Machine-learning estimates, not calculations

ML-estimated r²SCAN+rVV10 gives Sr(001) on PtSi(011) (remark: this method has passed no lab check, and failed one on pairs that react) a work of separation W$_{sep}$ of 2.2 J/m2.
ML-estimated r²SCAN+rVV10 gives a film of η′-Cu$_6$Sn$_5$(100) on tetragonal Nb$_3$Si$_2$(100) a work of separation W$_{sep}$ of 2.8 J/m2.
ML-estimated r²SCAN+rVV10 gives a film of cubic YB$_{12}$(111) on rhombohedral Y$_2$C(0001) a work of separation W$_{sep}$ of 4.3 J/m2.
ML-estimated r²SCAN+rVV10 gives Au(001) on W$_2$C(111) (remark: this method has passed no lab check, and failed one on pairs that react) a work of separation W$_{sep}$ of 3 J/m2.
ML-estimated r²SCAN+rVV10 gives Zr(0001) on C49-type TiSi$_2$(010) (remark: this method has passed no lab check, and failed one on pairs that react) a work of separation W$_{sep}$ of 3.8 J/m2.
ML-estimated r²SCAN+rVV10 predicts that Im-3m Ir3Ge7(100) on Im-3m Nb(110) has a work of separation W$_{sep}$ of 3.5 J/m2.
ML-estimated r²SCAN+rVV10 gives a film of trigonal PtSe$_2$(0001) on tetragonal VNi$_3$(101) a work of separation W$_{sep}$ of 2.6 J/m2.
ML-estimated r²SCAN+rVV10 gives a film of orthorhombic Cr$_3$C$_2$(001) on tetragonal AlGaAs$_2$(112) [zincblende (110)] (remark: this method failed a lab check: work of separation) a work of separation W$_{sep}$ of 2.8 J/m2.